Estimates for ideal, clean interfaces

Formula; Functional; Work of separation [J/m²]
orthorhombic ZrSi2(001)/tetragonal FePt(100) stack; surrogate r2SCAN+rVV10; 3.7
tetragonal VNi3(112)/cubic Ti3AlN(100) stack; surrogate r2SCAN+rVV10; 4.1
I4/mmm TiAl3(112) on P63/mmc Nb2GaC(0001); surrogate r2SCAN+rVV10; 4.2
Cmcm ZrTe5(021) on P63/mmc Ta2AlC(0001); surrogate r2SCAN+rVV10; 2.5